ML-r²SCAN gives Be6GeSi4O12 (space group I-43m, #217) an estimated band gap Eg of 5.21 eV. ML-r²SCAN gives a neutral Ni vacancy in Ni2Zn3Ge (space group Fd-3m) (Ni-rich) a defect formation energy of 1.00 eV. ML-HSE predicts that a N interstitial (N(i)) in NH4CH2NS2 (space group Cc, #9) (remark: further charges may be stable) has an acceptor ionization energy (0/−1) of 1.81 eV. ML-r²SCAN gives Ni3Al4O9 (space group C2/m) an average LTC at 300 K excluding isotope scattering, from r2SCAN Boltzmann transport calculations of 16.6 W m⁻¹ K⁻¹. ML-r2SCAN+rVV10 predicts that C19H16O (space group Cc, #9) has an electron effective mass m* of 6.3 m_0. ML-r²SCAN predicts that the (001) surface of CeHf2N4 (space group Cmcm) has a surface energy σ of 1.66 J m-2. ML-r2SCAN+rVV10 with HSE06 band edges gives a Li-on-Ba antisite (LiBa) in BaLi2SnSe4 (space group I222, #23) (remark: further charges may be stable) an acceptor ionization energy (0/−1) of 0.38 eV. ML-r2SCAN+rVV10 gives Rb2ZnU3S8 (space group R3m, #160) an electron effective mass m* of 4.1 m_0. ML-r2SCAN+rVV10 with HSE06 band edges gives the IrO2 (100)/ZnGeAs2 (100) interface (remark: this method failed a lab check) a ΦBn of 0.86 eV. ML-r2SCAN+rVV10 with HSE06 band edges predicts that P42/mnm TiO2(100) on Fm-3m Li2Se(110) has a valence band step from Li2Se to TiO2 of -1.98 eV. ML-r²SCAN gives a neutral O vacancy in La5Ta2O12 (space group C2/m) (O-rich) a defect formation energy of 6.17 eV. ML-r2SCAN+rVV10 with HSE06 band edges gives the Cu3Au (111)/rock salt-type NaF (001) interface a ΦBn of 4.28 eV.